ML-DFT (r2SCAN) predicts that a (101) slab of CLa24O48Si5 in No. 10 has an ionization potential of 5.1 eV.
ML-r2SCAN+U+rVV10 gives the (01-12) surface of NaCu5O3 in P-3m1 an ionization potential of 4.7 eV.
ML-DFT (r2SCAN) predicts that a (100) slab of Al3N5Sr3 in No. 15 has an ionization potential of 2.0 eV.
ML-r2SCAN+rVV10 predicts that a (010) slab of Bi6La4Te9Y8 in No. 56 has an ionization potential of 4.2 eV.
ML-DFT (r2SCAN) predicts that a (110) slab of GeN4Zn2Zr in No. 9 has an ionization potential of 5.1 eV.
ML-DFT (r2SCAN) predicts that a (311) slab of F4FeSc in No. 60 has an ionization potential of 3.8 eV.
ML-DFT (r2SCAN) predicts that a (111) slab of Cr5O16Pb4Sr3 in No. 12 has an ionization potential of 3.9 eV.
ML-r2SCAN+rVV10 gives a (11-1) slab of GdGeLi2N3 in No. 12 an ionization potential of 3.7 eV.
ML-r2SCAN+U predicts that a (100) slab of C4Ni2O7S in No. 68 has an ionization potential of 6.6 eV.
ML-r2SCAN+U gives a (20-1) slab of BaCuGd3HfO9 in No. 15 an ionization potential of 5.4 eV.
ML-r2SCAN+D4 predicts that a (110) slab of SSe2Si3 in No. 62 has an ionization potential of 4.9 eV.
ML-r2SCAN+rVV10 gives a (121) slab of Rb3Te5TlY2 in No. 72 an ionization potential of 4.3 eV.
ML-r2SCAN+rVV10 predicts that a (11-21) slab of Ho2In3O21Sr9Y3 in No. 185 (remark: 4f levels left out) has an ionization potential of 4.2 eV.
ML-DFT (r2SCAN) predicts that a (001) slab of AsIn3S6 in No. 11 has an ionization potential of 6.3 eV.
ML-DFT (r2SCAN) gives the (101) surface of Cs2NaBiO3 in Pnma an ionization potential of 3.3 eV.
ML-DFT (r2SCAN) gives a (101) slab of AsCrSe3 in No. 62 an ionization potential of 4.9 eV.
ML-r2SCAN+rVV10 predicts that a (100) slab of AgLaO2 in No. 10 has an ionization potential of 5.2 eV.
ML-r2SCAN+rVV10 gives a (011) slab of Ag2Cs3GaS4 in No. 5 an ionization potential of 3.9 eV.
ML-r2SCAN+rVV10 gives the (101) surface of CsGdCdTe3 in Cmcm an ionization potential of 4.7 eV.
ML-DFT (r2SCAN) gives a (010) slab of LiMgO4V in No. 63 an ionization potential of 8.1 eV.
ML-r2SCAN+rVV10 predicts that a (20-1) slab of S4SiTe in No. 12 has an ionization potential of 5.9 eV.
ML-r2SCAN+rVV10 predicts that the (010) surface of Li3GdI6 in C2/m has an ionization potential of 6.7 eV.
ML-DFT (r2SCAN) predicts that the (101) surface of Sr2BeGe2O7 in P42/mnm has an ionization potential of 6.0 eV.
ML-DFT (r2SCAN) gives a (112) slab of O48Sb16UW7 in No. 1 an ionization potential of 6.0 eV.